Machine-learning estimates, not calculations

- hexagonal AuSn (0001) grown on rhombohedral RbDyO₂ (101̄4): ML-estimated r²SCAN+rVV10 (remark: this method failed a lab check: work of separation) work of separation 0.9 J/m²
- Rh (001) on top of V-terminated SrVO₃ (001): ML-estimated r²SCAN+rVV10 (remark: this method has passed no lab check, and failed one on pairs that react) work of separation 2.2 J/m²
- orthorhombic BaCO₃ (100) grown on rhombohedral InF₃ (0001): ML-estimated r²SCAN+rVV10 work of separation 0.7 J/m²
- cubic PbSe (100) grown on tetragonal CdZnTe₂ (112) [zincblende (110)]: ML-estimated r²SCAN+rVV10 work of separation 0.3 J/m²
- L12 CuAu₃ (111) grown on hexagonal Nb₃S₄ (101̄0): ML-estimated r²SCAN+rVV10 work of separation 1.6 J/m²
- tetragonal MoSi₂ (110) grown on cubic La (100): ML-estimated r²SCAN+rVV10 work of separation 2.9 J/m²
- orthorhombic antiperovskite Ba₃GeO (010) grown on tetragonal ZrO₂ (100): ML-estimated r²SCAN+rVV10 work of separation 1.4 J/m²
- cubic Pd₁₃Te₃ (100) grown on orthorhombic KO (010): ML-estimated r²SCAN+rVV10 (remark: this method failed a lab check: work of separation) work of separation 0.9 J/m²
- trigonal TiSe₂ (0001) grown on kagome CoSn (0001): ML-estimated r²SCAN+rVV10 work of separation 1.3 J/m²
- WC-type MoP (101̄0) grown on δ-Ni₂Si (001): ML-estimated r²SCAN+rVV10 work of separation 2.9 J/m²
- tetragonal SrGa₄ (112) grown on rock-salt TbAs (100): ML-estimated r²SCAN+rVV10 work of separation 1 J/m²
- Pm-3m ThTe(110) on P21/c Ca3WO6(010): ML-estimated r²SCAN+rVV10 (remark: this method failed a lab check: work of separation) work of separation 1.9 J/m²
- fcc Cu (100) grown on A15 Cr₃Si (110): ML-estimated r²SCAN+rVV10 work of separation 4.1 J/m²
- Na(110) on GaPO4(01−12) (berlinite structure): ML-estimated r²SCAN+rVV10 (remark: this method failed a lab check: a work of adhesion's change between two substrates) work of separation 1.6 J/m²
- trigonal ZrS₂ (0001) grown on zinc-blende ZnTe (110): ML-estimated r²SCAN+rVV10 work of separation 0.2 J/m²
- rhombohedral Ni₃Se₂ (011̄2) grown on tetragonal ZrO₂ (100): ML-estimated r²SCAN+rVV10 (remark: this method failed a lab check: work of separation) work of separation 0.4 J/m²